Surrogate-model predictions

α-Pa(101)/hexagonal La10Si8O3(10-10) interface by surrogate r²SCAN+rVV10 -> work of separation 2.55 J/m²